Estimated by a model fitted to DFT

Formula & Space group & System & Functional & Remark & Charge-state transition level (2−/0) referenced to the VBM [eV] \\
\hline
monoclinic HfO2 & - & Mg(Hf)–Be(i) complex & ML-DFT-HSE06 & shallow levels aren't counted & 5.02 \\
HfZrO4 & Pc & In(Zr)–F(i) complex, ordered alloy phase & surrogate DFT-HSE06 & shallow levels aren't counted & 1.51 \\